Values estimated by a neural network for real and hypothetical materials (not simulated directly).

Q: What does ML-r2SCAN give for rhombohedral Mn₉Nb₆CoIr₂ in R3̄m?
A: The visible light transmission (VLT) through a 10 nm film is 14.9 %.